crystal, symmetry, system, method, surface energy [J m⁻²]
RbNaS2O7, P-1, (010) surface, ML-r2SCAN+rVV10, 0.28
Nb2FeAl3, "P6_3/mmc, #194", (10-11)-oriented surface, ML-r2SCAN, 2.26
N2Al, "I4/mcm, #140", (103)-oriented surface, ML-PBEsol, 0.83
Sc2AuAl, "P4/mmm, #123", (113)-oriented surface, ML-r2SCAN, 1.42
Sr3Ag8TiNb3O13, "P4/n, #85", (001)-oriented surface, ML-r2SCAN+rVV10, 0.97
RaSb8, "P-1, #2", (001)-oriented surface, ML-r2SCAN, 0.27
Ag3Ga2Al4, P-3m1, (0001) surface, ML-r2SCAN, 0.66
C22H26N4O2S2, "P-1, #2", (010)-oriented surface, ML-r2SCAN+rVV10, 0.12